Crystal & Functional & Remark & E [GPa] \\
\hline
amorphous Cr45Al35Ca20 oxide & ML-r²SCAN+rVV10 & a learned potential made the glass & 68 \\
amorphous Ni67Ta33 oxynitride with 60% N & ML-r²SCAN+rVV10 & a learned potential made the glass & 122 \\
amorphous Si47Nb16B37 & ML-r2SCAN & a learned potential made the glass; the modulus is about 15% above a fully relaxed glass's & 148 \\
amorphous Si60Al20Zr20 oxynitride with 22% N & ML-r²SCAN+rVV10 & a learned potential made the glass & 115 \\